Estimated by a model fitted to DFT

We ran surrogate HSE06 on the nearest-neighbour pair of the C-on-P substitution and Cd on the Ga sublattice in 3C-GaP (remark: shallow levels aren't counted) and found that its 0/-1 thermodynamic level (from VBM) is 0.02 eV.

We ran surrogate HSE06 on a single N atom replacing O directly beside a single Zr atom replacing Si in orthorhombic Si2N2O (remark: shallow levels aren't counted) and found that its (+2/0) level measured from the valence band maximum is 0.71 eV.